Output of a DFT surrogate:

* amorphous 70.5Al2O3·21.4SiO2·8Sc2O3: ML-r²SCAN (remark: a learned potential made the glass) estimated bandgap energy with band tails included 4.27 eV
* amorphous Ge9As7Te74S10: ML-r²SCAN+D3 (remark: a learned potential made the glass) estimated E_g excluding tail states 0.99 eV
* amorphous Sb50S50: ML-HSE (remark: a learned potential made the glass) estimated E_g excluding tail states 1.87 eV
* amorphous Ga8Ge7O85: ML-r²SCAN+D3 (remark: a learned potential made the glass) estimated E_g excluding tail states 3.28 eV
* amorphous Ta0.44Si0.41Y0.15O1.641N0.336: ML-r²SCAN (remark: a learned potential made the glass) estimated bandgap energy with band tails included 3.02 eV
* amorphous Ge3As27Te65S5: ML-HSE (remark: a learned potential made the glass) estimated E_g excluding tail states 1.33 eV
* amorphous La0.5Si0.45Y0.05O1.109N0.41: ML-HSE (remark: a learned potential made the glass) estimated bandgap energy with band tails included 4.19 eV
* amorphous 42.6La2O3·21.3Al2O3·36.1SiO2: ML-r²SCAN (remark: a learned potential made the glass) estimated bandgap energy with band tails included 4.31 eV